Estimated by a model fitted to DFT

According to ML-r2SCAN+rVV10, Fm-3m Al(100) on Pnma ZrGe(010) has an interfacial work of separation of 2.24 J/m².

At the ML-r2SCAN+rVV10 level, orthorhombic ThSe$_2$ (101) deposited on rhombohedral InGaZnO$_4$ (11$\bar{2}$0) shows an interfacial work of separation of 0.99 J/m².

At the ML-r2SCAN+rVV10 level, P42/mnm CoGa3(001) on P63/mcm Zr5Al3C(10-10) shows an interfacial work of separation of 3.15 J/m².

According to ML-r2SCAN+rVV10, Pnma TiSi(001) on Cmcm ScSi(010) has an interfacial work of separation of 2.27 J/m².